Estimated by a model fitted to DFT

TiSi₂ (010) [Cmcm] grown on CdZnTe₂ (112) [P4̄m2] [zincblende (110)] by estimated r²SCAN+rVV10 (remark: this method failed a lab check: work of separation) -> work of separation 1.21 J/m²
Ba (110) on top of V-ended V₃Si (111) by estimated r²SCAN+rVV10 (remark: this method has passed no lab check, and failed one on pairs that react) -> work of separation 1.75 J/m²
Nb₃Sn (110) [Pm3̄n] grown on RbHoSe₂ (101̄4) [R3̄m] by estimated r²SCAN+rVV10 (remark: this method failed a lab check: work of separation) -> work of separation 1.4 J/m²
LuPd (110) [Pm3̄m] grown on DyCl₃ (010) [Cmcm] by estimated r²SCAN+rVV10 (remark: this method failed a lab check: work of separation) -> work of separation 0.99 J/m²
Nb₅B₆ (010) [Cmmm] grown on MgPd (100) [Pm3̄m] by estimated r²SCAN+rVV10 -> work of separation 4.85 J/m²
TiRu (100) [Pm3̄m] grown on PtS (110) [P4₂/mmc] by estimated r²SCAN+rVV10 (remark: this method failed a lab check: work of separation) -> work of separation 4.3 J/m²
YSe (100) [Fm3̄m] grown on TiAl (001) [P4/mmm] by estimated r²SCAN+rVV10 -> work of separation 2.47 J/m²
Pr₂O₂Se (0001) [P3̄m1] grown on CaF₂ (111) [Fm3̄m] by estimated r²SCAN+rVV10 -> work of separation 1.31 J/m²